Surrogate-model predictions

Formula & Theory & Remark & Interface separation energy [J m⁻²] \\
\hline
trigonal Ta2C(0001)/CsCl-type NdCd(111) junction & estimated r2SCAN+rVV10 & - & 3.2 \\
Fm-3m Co(111) on P-3m1 CaMg2N2(10-11) & estimated r2SCAN+rVV10 & this method failed a lab check: work of separation & 1.17 \\
I4/mmm ZrH2(112) on P42/mnm TaO2(100) & estimated r2SCAN+rVV10 & - & 1.78 \\
cubic Nb3Ge(100)/orthorhombic PtGe(001) junction & estimated r2SCAN+rVV10 & - & 3.53 \\